Output of a DFT surrogate for known or invented materials (not first-principles results).

Formula, Symmetry, Theory, Result
K2VF6, #63, ML-hybrid DFT (HSE06), electronic permittivity 2.17
SrAl2P2O7, #167, ML-DFT (r2SCAN), electronic permittivity by r2SCAN 2.63
BaHfS3, #167, ML-DFT (r2SCAN), electronic permittivity 7.68
KZrPS5, #12, ML-r2SCAN and r2SCAN+rVV10, electronic permittivity 4.62